# ML estimates (not calculations)

[an ML model of a learned potential] amorphous Si53Ta33La14 oxynitride with 19% N: mass per unit volume = 4.89 g/cc
[an ML model of a learned potential] amorphous Ge22Si9Te17Se52: mass per unit volume = 4.12 g/cc
[an ML model of a learned potential] a-Ga–Sb–C (35 at.% Ga, 22 at.% Sb and 43 at.% C): mass per unit volume = 4.83 g/cc
[an ML model of a learned potential] amorphous Mg48Si44Ta8 oxynitride with 36% N: mass per unit volume = 3.46 g/cc
[an ML model of a learned potential] a-AlTiTaGaOx (Al:Ti:Ta:Ga = 31:31:22:16): mass per unit volume = 4.78 g/cc
[an ML model of a learned potential] a-Ta–Ge–Te–S (10 at.% Ta, 4 at.% Ge, 54 at.% Te and 32 at.% S): mass per unit volume = 4.87 g/cc
[an ML model of a learned potential] amorphous Ge51Te36Se13: mass per unit volume = 5.20 g/cc
[an ML model of a learned potential] a-LaAlSiOx (La:Al:Si = 75:16:9): mass per unit volume = 5.46 g/cc
[an ML model of a learned potential] a-As–Sb–Te–S (36 at.% As, 24 at.% Sb, 19 at.% Te and 21 at.% S): mass per unit volume = 4.88 g/cc
[an ML model of a learned potential] a-Si-Mg-Sc-O-N (cation ratio Si:Mg:Sc = 62:30:8, N/(N+O) = 0.07): mass per unit volume = 2.61 g/cc
[an ML model of a learned potential] a-Si–As–Te (23 at.% Si, 30 at.% As and 47 at.% Te): mass per unit volume = 4.53 g/cc
[an ML model of a learned potential] a-Si-Ta-O-N (cation ratio Si:Ta = 97:3, N/(N+O) = 0.25): mass per unit volume = 2.68 g/cc
[an ML model of a learned potential] amorphous S53Sr26Y21 oxide: mass per unit volume = 3.79 g/cc
[an ML model of a learned potential] a-Ge-Ti-O-N (cation ratio Ge:Ti = 91:9, N/(N+O) = 0.12): mass per unit volume = 3.46 g/cc
[an ML model of a learned potential] a-Zn–Ge–Se–S (30 at.% Zn, 26 at.% Ge, 7 at.% Se and 37 at.% S): mass per unit volume = 3.75 g/cc
[an ML model of a learned potential] a-SiAlTaOx (Si:Al:Ta = 62:24:14): mass per unit volume = 2.99 g/cc
[an ML model of a learned potential] amorphous Si69Al24Ti7 oxynitride with 9% N: mass per unit volume = 2.43 g/cc
[an ML model of a learned potential] a-Si–Sb–Se (6 at.% Si, 7 at.% Sb and 87 at.% Se): mass per unit volume = 4.13 g/cc
[an ML model of a learned potential] a-Ge–Si–As–Se (32 at.% Ge, 5 at.% Si, 12 at.% As and 51 at.% Se): mass per unit volume = 4.33 g/cc
[an ML model of a learned potential] a-Ge–As–Se (22 at.% Ge, 27 at.% As and 51 at.% Se): mass per unit volume = 4.26 g/cc
[an ML model of a learned potential] amorphous Si49La32Al19 oxynitride with 20% N: mass per unit volume = 4.08 g/cc
[an ML model of a learned potential] a-Si-Al-Ti-O-N (cation ratio Si:Al:Ti = 47:40:13, N/(N+O) = 0.26): mass per unit volume = 2.82 g/cc
[an ML model of a learned potential] amorphous Si85Sc15 oxide: mass per unit volume = 2.33 g/cc
[an ML model of a learned potential] a-SiMgAlTiOx (Si:Mg:Al:Ti = 41:24:25:10): mass per unit volume = 2.64 g/cc
[an ML model of a learned potential] a-Ge–As–Te (5 at.% Ge, 50 at.% As and 45 at.% Te): mass per unit volume = 5.22 g/cc
[an ML model of a learned potential] a-AlSrOx (Al:Sr = 72:28): mass per unit volume = 3.36 g/cc
[an ML model of a learned potential] a-TiTaLaSiOx (Ti:Ta:La:Si = 42:35:17:6): mass per unit volume = 5.71 g/cc
[an ML model of a learned potential] a-Ga–Si–As–Te (8 at.% Ga, 6 at.% Si, 48 at.% As and 38 at.% Te): mass per unit volume = 4.98 g/cc
[an ML model of a learned potential] a-SiYMgOx (Si:Y:Mg = 43:38:19): mass per unit volume = 3.70 g/cc
[an ML model of a learned potential] amorphous silicon titanium oxide (Ti/(Si+Ti) = 0.33): mass per unit volume = 2.59 g/cc
[an ML model of a learned potential] amorphous silicon yttrium oxide (Y/(Si+Y) = 0.14): mass per unit volume = 2.55 g/cc
[an ML model of a learned potential] amorphous Ge32Si68: mass per unit volume = 4.14 g/cc